Estimated by a model fitted to DFT

[ML-predicted r2SCAN+rVV10] RuO2(100) (P4_2/mnm) on top of NbB(111) (Cmcm): W_sep = 4.2 J m⁻²